| formula | space group | method | result |
|---|---|---|---|
| La$_{5}$Sc$_{2}$Bi$_{3}$Sb$_{2}$ | Pm-3m, No. 221 | ML-r²SCAN+rVV10 | bulk modulus B$_{0}$ 58 GPa |
| CuBe$_{2}$ | Fd-3m, No. 227 | ML-r2SCAN | predicted band-gap energy 0.0 eV |
| (20-1) CoFe$_{2}$Te$_{6}$ surface | C2/m, No. 12 | ML-r2SCAN | work function 4.8 eV |
| amorphous yttrium tantalum silicon aluminum oxide (Ta/(Y+Ta+Si+Al) = 0.29, Si/(Y+Ta+Si+Al) = 0.25, Al/(Y+Ta+Si+Al) = 0.15) | - | an ML model of a learned potential | mass density (ρ) 5.1 g/cc |